| Compound | Space group | Case | Method | Remark | (1−/0) acceptor level below the conduction band [eV] |
|---|---|---|---|---|---|
| Ba5MgTe6 | C2/m | Fe on Mg's site | ML-HSE06 | further charges may be stable | 0.32 |
| Mg2SnSiAs4 | I-4 | In substitutional on Sn | ML-HSE06 | further charges may be stable | 1.83 |
| Ca6Sb2AsP | P21/c | C on Sb's site | ML-DD-RSH-CAM | further charges may be stable | 0.79 |
| Au3NbTe4 | P-43m | Ti on Nb's site | ML-HSE06 | further charges may be stable | 1.54 |